Machine-learning estimates, not calculations

Formula, Functional, Remark, W_sep [J/m^2]
D03 Fe3Si (100) grown on hexagonal TiB2 (10-12), estimated r2SCAN+rVV10, -, 5.27
tetragonal MoB (001) grown on tetragonal AgTaF6 (001), estimated r2SCAN+rVV10, this method failed a lab check: work of separation, 0.98
P6/mmm ScB2(10-11) on Pm-3m TmIn3(100), estimated r2SCAN+rVV10, -, 2.29
cubic TiRu (100) grown on tetragonal PtS (110), estimated r2SCAN+rVV10, this method failed a lab check: work of separation, 4.3
Fm-3m Au(111) on P63/mmc MgMoN2(0001), estimated r2SCAN+rVV10, this method failed a lab check: work of separation, 2.4
body-centered cubic Mo (100) grown on B35 CoSn (10-10), estimated r2SCAN+rVV10, -, 3.92
tetragonal Mn2Au (001) grown on trigonal SrMg2Sb2 (0001), estimated r2SCAN+rVV10, this method failed a lab check: work of separation, 1.58
Fm-3m Rb2Se(111) on P42/ncm AuBr(001), estimated r2SCAN+rVV10, -, 0.24
Im-3m Li(100) on R-3m Ca2PI(10-14), estimated r2SCAN+rVV10, this method failed a lab check: work of separation, 0.58
1T-PtTe2 (0001) grown on cubic CsPbF3 (100), estimated r2SCAN+rVV10, this method failed a lab check: work of separation, 0.32
trigonal PtSe2 (0001) grown on scheelite-type CaWO4 (101), estimated r2SCAN+rVV10, this method failed a lab check: work of separation, 0.35
Fm-3m Co2MnGa(100) on P-4m2 AlGaAs2(001) [zincblende (100)], estimated r2SCAN+rVV10, this method failed a lab check: work of separation, 2.36
cubic BaS (100) grown on cubic SrTiO3 (100), estimated r2SCAN+rVV10, -, 0.72
SiO2 (101) (P41212) grown on λ-NdBO3 (100), estimated r2SCAN+rVV10, -, 2.69
orthorhombic YGe3 (010) grown on body-centered cubic K (110), estimated r2SCAN+rVV10, -, 1.25
body-centered cubic Na (111) grown on B32 LiGa (111), estimated r2SCAN+rVV10, -, 0.7